ML estimates.

At the ML-r²SCAN shifted to the HSE06 gap level, tetragonal magnesium zinc tungsten oxide MgZn$_{5}$W$_{2}$O$_{12}$ [I4/mmm, no. 139] shows a n at 589 nm of 2.24.

According to ML-r²SCAN+U shifted to the HSE06 gap, triclinic MnTaO$_{3}$F [P$\bar{1}$, no. 2] has a n at 589 nm of 1.94.

According to ML-r²SCAN+rVV10 shifted to the HSE06 gap, RbLi2PS4 [I-42m] has a n at 589 nm of 2.05.

At the ML-r²SCAN+rVV10 shifted to the HSE06 gap level, CsDyBeInCl7 [C2/m] shows a n at 589 nm of 1.81.

According to ML-r²SCAN shifted to the HSE06 gap, Ca2RhNbO6 [P21/c] has a n at 589 nm of 2.47.

According to ML-r²SCAN+U shifted to the HSE06 gap, triclinic cesium zinc molybdenum oxide Cs$_{15}$Zn$_{16}$Mo$_{10}$O$_{24}$ [P1, no. 1] has a n at 589 nm of 2.38.

At the ML-r²SCAN+U shifted to the HSE06 gap level, MgNiF6 [P21] shows a n at 589 nm of 1.80.

At the ML-r²SCAN+rVV10 shifted to the HSE06 gap level, monoclinic cesium scandium iodide CsSc$_{2}$I$_{7}$ [P2$_{1}$/m, no. 11] shows a n at 589 nm of 2.30.

At the ML-r²SCAN+U shifted to the HSE06 gap level, orthorhombic Cu$_{2}$BaTeO$_{6}$ [I2$_{1}$2$_{1}$2$_{1}$, no. 24] shows a n at 589 nm of 2.05.

According to ML-r²SCAN+rVV10 shifted to the HSE06 gap, orthorhombic ICl [Cmcm, no. 63] has a n at 589 nm of 2.72.

According to ML-r²SCAN+rVV10 shifted to the HSE06 gap, orthorhombic AcTeBr [Pmmn, no. 59] has a n at 589 nm of 2.41.

According to ML-r²SCAN shifted to the HSE06 gap, tetragonal yttrium silver molybdenum oxide YAgMo$_{2}$O$_{8}$ [I$\bar{4}$m2, no. 119] has a n at 589 nm of 2.11.

At the ML-r²SCAN+rVV10 shifted to the HSE06 gap level, monoclinic C$_{8}$H$_{12}$GeGaClN$_{4}$S$_{2}$ [C2/m, no. 12] shows a n at 589 nm of 1.91.

At the ML-r²SCAN shifted to the HSE06 gap level, monoclinic LiDy(CO$_{3}$)$_{2}$ [C2/c, no. 15] shows a n at 589 nm of 1.70.

At the ML-r²SCAN shifted to the HSE06 gap level, rhombohedral HgGa$_{4}$P$_{4}$S [R3m, no. 160] shows a n at 589 nm of 3.29.

According to ML-r²SCAN+U shifted to the HSE06 gap, SrCrV(AsO4)2F2 [P-1] has a n at 589 nm of 1.86.

At the ML-r²SCAN+rVV10 shifted to the HSE06 gap level, monoclinic strontium phosphide Sr$_{2}$P$_{3}$ [P2$_{1}$/c, no. 14] shows a n at 589 nm of 3.71.

According to ML-r²SCAN+rVV10 shifted to the HSE06 gap, monoclinic C$_{4}$H$_{5}$N$_{3}$S [P2$_{1}$/c, no. 14] has a n at 589 nm of 1.89.

At the ML-r²SCAN+rVV10 shifted to the HSE06 gap level, cubic strontium selenide SrSe$_{3}$ [I$\bar{4}$3m, no. 217] shows a n at 589 nm of 3.36.

According to an ML model of an independent-particle absorption spectrum (r²SCAN, shifted to HSE06's gap), orthorhombic Zn$_{2}$CdTe$_{2}$S [Cmc2$_{1}$, no. 36] has a n at 589 nm of 2.86.

At the ML-r²SCAN shifted to the HSE06 gap level, tetragonal strontium barium fluoride SrBa$_{2}$F$_{11}$ [I4/mcm, no. 140] shows a n at 589 nm of 1.78.

According to ML-r²SCAN shifted to the HSE06 gap with spin–orbit coupling, orthorhombic sodium lithium manganese chloride NaLiMnCl$_{4}$ [Imma, no. 74] has a n at 589 nm of 1.69.

According to ML-r²SCAN shifted to the HSE06 gap, orthorhombic yttrium cadmium selenide Y$_{2}$CdSe$_{4}$ [Cmc2$_{1}$, no. 36] has a n at 589 nm of 2.81.

According to ML-r²SCAN shifted to the HSE06 gap with spin–orbit coupling, cubic lead tin telluride Pb$_{7}$SnTe$_{8}$ [Fm$\bar{3}$m, no. 225] has a n at 589 nm of 4.81.

According to ML-r²SCAN+rVV10 shifted to the HSE06 gap, triclinic C$_{11}$H$_{13}$B$_{2}$O$_{2}$PS [P$\bar{1}$, no. 2] has a n at 589 nm of 1.84.

At the ML-r²SCAN+rVV10 shifted to the HSE06 gap level, C16H14F6N4O6S2Se2 [P-1] shows a n at 589 nm of 1.87.

At the ML-r²SCAN+U shifted to the HSE06 gap level, orthorhombic Sr$_{9}$Al$_{7}$Cr$_{7}$Co$_{2}$O$_{33}$ [Imma, no. 74] shows a n at 589 nm of 1.96.

At the ML-r²SCAN+rVV10 shifted to the HSE06 gap level, Li7O2ICl2 [I4/mmm] shows a n at 589 nm of 1.82.

According to ML-r²SCAN+rVV10 shifted to the HSE06 gap, BeSiP2 [I-42d] has a n at 589 nm of 3.11.

According to ML-r²SCAN+U+rVV10 shifted to the HSE06 gap, monoclinic palladium fluoride PdF$_{4}$ [P2$_{1}$/c, no. 14] has a n at 589 nm of 2.15.

According to ML-r²SCAN+rVV10 shifted to the HSE06 gap, monoclinic Sn$_{6}$P$_{6}$H$_{29}$C$_{17}$NO$_{19}$ [Cc, no. 9] has a n at 589 nm of 1.84.

At the ML-r²SCAN+rVV10 shifted to the HSE06 gap level, monoclinic C$_{4}$Na$_{6}$N$_{4}$O [P2$_{1}$/c, no. 14] shows a n at 589 nm of 1.69.